These calculated values have been blurred a little, so none is exact

C (Fd-3m), Al on C's site next to P on C's site / approximate HSE06 / binding energy Eb (isolated defects minus complex) for neutral pair from neutral constituents 3.42 eV
hexagonal boron nitride, Be at the B position next to Mg at the B position / approximate HSE06 (remark: the host may rearrange around Be_B–Mg_B(+1)) / binding energy Eb (isolated defects minus complex) for Be_B× + Mg_B• -> (Be_B-Mg_B)• 1.45 eV
diamond-cubic Ge (Fd-3m), C on Ge's site next to a vacancy of Ge / approximate HSE06 / binding energy Eb (isolated defects minus complex) for C_Ge× + Va_Ge′′ -> (C_Ge-Va_Ge)′′ 0.77 eV
zinc-blende GaP (F-43m), O on P's site next to Te on P's site / approximate HSE06 / binding energy Eb (isolated defects minus complex) for O_P• + Te_P• -> (O_P-Te_P)•• -0.18 eV
monoclinic gallium oxide, F at the O position next to Mg at the Ga position / approximate HSE06 / binding energy Eb (isolated defects minus complex) for neutral pair from neutral constituents 3.82 eV
zinc-blende GaAs (F-43m), Ga on As's site next to a vacancy of As / approximate HSE06 (remark: Ga_As–v_As can rearrange into a lower defect; v_As can rearrange into a lower defect) / binding energy Eb (isolated defects minus complex) for Ga_As× + Va_As• -> (Ga_As-Va_As)• 1.05 eV
polar orthorhombic hafnium oxide (Pca2₁, no. 29), N at the O position next to Ti at the Hf position / approximate HSE06 / binding energy Eb (isolated defects minus complex) for neutral pair from neutral constituents 0.21 eV
diamond cubic Si (Fd-3m), Ga on Si's site next to interstitial Fe / approximate HSE06 / binding energy Eb (isolated defects minus complex) for Ga_Si′ + Feᵢ• + h⁺ -> (Ga_Si-Feᵢ)• 0.81 eV
zinc-blende indium phosphide (F4̄3m, no. 216), S at the P position next to Zn at the In position / approximate HSE06 / binding energy Eb (isolated defects minus complex) for neutral pair from neutral constituents 1.38 eV
α-quartz SiO2 (P3221), C on O's site next to F on O's site / approximate HSE06 (remark: C_O–F_O(+1) has rearranged away from the named sites) / binding energy Eb (isolated defects minus complex) for C_O× + F_O• -> (C_O-F_O)• 0.86 eV
α-alumina, N at the O position next to Si at the Al position / approximate HSE06 / binding energy Eb (isolated defects minus complex) for EF at midgap 1.09 eV
4H-silicon carbide, As at the Si position next to antisite Si on the C sublattice / approximate HSE06 (remark: As_Si–Si_C(+1) can rearrange into a lower defect; As_Si–Si_C can rearrange into a lower defect) / binding energy Eb (isolated defects minus complex) for As_Si• + Si_C× -> (As_Si-Si_C)• 1.06 eV
monoclinic zirconia, Ca at the Zr position next to Y at the Zr position / approximate HSE06 (remark: the host may rearrange around Ca_Zr–Y_Zr(0); the host may rearrange around Ca_Zr(0)) / binding energy Eb (isolated defects minus complex) for Ca_Zr× + Y_Zr× -> (Ca_Zr-Y_Zr)× 0.61 eV
HZO (Pc, no. 7), Al at the Zr position next to Si at the Hf position, alloy with ordered site occupancy / approximate HSE06 (remark: the host may rearrange around Al_Zr–Si_Hf(+2); the host may rearrange around Al_Zr(+1)) / binding energy Eb (isolated defects minus complex) for Al_Zr• + Si_Hf• -> (Al_Zr-Si_Hf)•• 0.59 eV
quartz-type germanium dioxide, P at the Ge position next to Y at the Ge position / approximate HSE06 (remark: Y_Ge can rearrange into a lower defect) / binding energy Eb (isolated defects minus complex) for P_Ge• + Y_Ge′ -> (P_Ge-Y_Ge)× 0.82 eV
rutile (titanium dioxide), Nb at the Ti position next to a vacant Ti site / approximate HSE06 (remark: sensitive to the host's soft mode; the host may rearrange around Nb_Ti–v_Ti(+1); the host may rearrange around v_Ti(0)) / binding energy Eb (isolated defects minus complex) for Nb_Ti• + Va_Ti× -> (Nb_Ti-Va_Ti)• 0.07 eV